MnLu₃La₃Sb in No. 42, (010) surface plane
functional: ML-r²SCAN
work function φ: 2.95 eV

HgTl₂Ge₂Se₉ in No. 2
functional: ML-r²SCAN and r²SCAN+rVV10
ε∞: 8.1

SrHf4Zr11ScN6 in Amm2
functional: ML-r²SCAN
predicted band gap Eg: 0.00 eV

Pb5ZrHf4O15 in Cmm2
functional: ML-r²SCAN
formation energy per atom: -2.77 eV per atom

Ra3Mo2O9 in R-3c
functional: ML-r²SCAN
electronic part of the relative permittivity at the r²SCAN level: 4.08

Mo₃₁VO₄₈ in No. 2, (10-1) surface plane
functional: ML-r²SCAN+U+rVV10
valence band maximum below the vacuum level: 4.37 eV

amorphous Hf₀.₇₆Ti₀.₁₂Al₀.₁₂O₁.₉₄
functional: ML-r²SCAN+rVV10
remark: a learned potential made the glass
formation energy: -3.63 eV per atom

Na₂TbO₄Cl in No. 123, V_{Cl} center
functional: ML-r²SCAN with HSE06 band edges
remark: further charges may be stable; 4f levels left out
transition level ε(0/+) measured from the VBM: 2.71 eV

Ti in Fm-3m, dilute Sn solute
functional: ML-r²SCAN
enthalpy of solution from the pure element: -1.28 eV

Zn₂MgTe₃ in No. 9, (010) surface plane
functional: ML-BEEF-vdW, on RPBE's structures
BEEF-vdW-computed energy of adsorption for CH₃: 1.65 eV

WNa₂Cl₆ in No. 12
functional: ML-HSE
predicted band gap Eg: 1.44 eV

HfMnLa₂O₆ in No. 14, (30-2) surface plane
functional: ML-r²SCAN+U+rVV10
γ_surf: 1.37 J/m^2